Estimates for ideal, clean interfaces

estimated r²SCAN+rVV10 run on Te(101̄0) (P3₁21)/InGaO₃(0001) (P6₃/mmc) interface finished: work of separation = 0.32 J/m²
estimated r²SCAN+rVV10 run on P63/mmc Nb2GaC(10-10) on P-3m1 HfSe2(0001) (remark: this method failed a lab check: work of separation) finished: work of separation = 0.93 J/m²